Machine-learning estimates, not calculations

We ran ML-estimated HSE06 on a complex of Re at a site normally held by Hf and N at an interstitial site at nearest-neighbour separation in HfZrO4 (space group Pc) (an ordered alloy) (remark: shallow levels aren't counted) and found that its distance of the +6/+5 level below the conduction band is 4.62 eV. We ran ML-HSE06 on a complex of Fe at an Al site and a Fe atom occupying an Al site in alpha-Al2O3 (space group R-3c) (remark: shallow levels aren't counted) and found that its transition level below conduction band (-1/-2) is 3.34 eV. When the C_Zn-H_i pair in wurtzite ZnO is calculated with estimated HSE06 (remark: shallow levels aren't counted), the E_C − ε(+3/+1) is 1.04 eV.